Surrogate-model predictions

We ran surrogate r²SCAN+rVV10 on bcc Nb(110) on a tetragonal NbAs(101) substrate and found that its work of separation is 3.79 J/m².

When Y(0001) on AlN(11−20) (wurtzite structure) is calculated with surrogate r²SCAN+rVV10 (remark: this method failed its lab check), the work of separation is 2.38 J/m².

When tetragonal Pt3Ge(101) on a L12 HfIr3(110) substrate is calculated with surrogate r²SCAN+rVV10, the work of separation is 4.27 J/m².

We ran surrogate r²SCAN+rVV10 on Im-3m V(110) on I4/mmm Sr4P2O(101) (remark: this method failed a lab check: work of separation) and found that its work of separation is 1.68 J/m².

We ran surrogate r²SCAN+rVV10 on monoclinic ZrTe3(10-1) on a tetragonal CdGeAs2(100) substrate (remark: this method failed a lab check: work of separation) and found that its work of separation is 0.49 J/m².

We ran surrogate r²SCAN+rVV10 on tetragonal K2PdCl4(201) on a monoclinic Ca3V2O8(100) substrate and found that its work of separation is 0.48 J/m².

When tetragonal Zr3Te(110) on a cubic ZrRu(110) substrate is calculated with surrogate r²SCAN+rVV10, the work of separation is 3.63 J/m².

When C15 PrMg2(100) on a monoclinic Pt6Si5(001) substrate is calculated with surrogate r²SCAN+rVV10, the work of separation is 3.44 J/m².